Surrogate-model predictions

We ran ML-estimated hybrid DFT (HSE06) on a defect pair of a tin atom occupying a silicon lattice site and manganese in an interstitial position in beta-Si3N4 (P63/m, hexagonal) and found that its binding energy (positive if they attract) (between neutral defects) is 0.59 eV. When a defect pair of a fluorine atom occupying an oxygen lattice site and a sodium atom occupying an indium lattice site in cubic In2O3 is calculated with surrogate hybrid DFT (HSE06), the binding energy (positive if they attract) (Fermi level at the conduction band's bottom) is 1.35 eV. We ran ML-estimated hybrid DFT (HSE06) on a defect pair of a beryllium atom occupying a silicon lattice site and manganese in an interstitial position in 4H-SiC and found that its binding energy (positive if they attract) (between neutral defects) is 4.92 eV. We ran ML-hybrid DFT (HSE06) on a defect pair of an indium atom occupying an yttrium lattice site and a magnesium atom occupying an yttrium lattice site in cubic Y2O3 and found that its binding energy (positive if they attract) (In_Y(0) + Mg_Y(0) → In_Y–Mg_Y(0)) is 0.22 eV.